| compound | symmetry | case | theory | remark | result |
|---|---|---|---|---|---|
| RuRhPd | P4/nmm | - | ML-r²SCAN | - | plasma frequency 6.70 eV |
| a-SiO2/a-HfO2 interface with Be–Ga oxide interlayer (cation ratio 50:50) | - | - | ML-r²SCAN | a learned potential made the glass; this method failed a lab check; the HfO2 is largely crystalline | threshold shift 0.127 V |
| Zr2In2W18N3 | P-43m | - | ML-DFT-LDA | - | bulk modulus 302 GPa |
| Be5ZnCu4Sn2S12 | I-42m | neutral S vacancy, S-rich | ML-r²SCAN | - | defect formation energy 2.08 eV |
| amorphous Ni55P26Si13Cu6 | - | - | ML-r²SCAN | a learned potential made the glass | density 6.67 g/cm³ |
| MnSbPoO6 | Cc | (10-1) surface plane | ML-r2SCAN+U | - | surface energy 0.83 J/m2 |
| CaCu3In2 | P-3m1 | (10-13) surface plane | ML-r²SCAN | - | surface energy 0.84 J/m2 |
| AsPO5 | P2_12_12_1 | - | ML-r²SCAN | - | electronic permittivity 3.11 |